ML estimates for known or invented materials (not calculations):

crystal  space group  case  method  remark  result
Zn0.1875Cd0.8125Te/CdTe on Zn0.5625Cd0.4375Te(001)  -  -  ML-HSE06 + spin-orbit coupling  this method failed a lab check  electron barrier from the first layer into the second -0.07 eV
orthorhombic Ca₂MgAs₂  #36  (010) surface plane  ML-DFT (r2SCAN)  -  surface energy 0.85 J/m²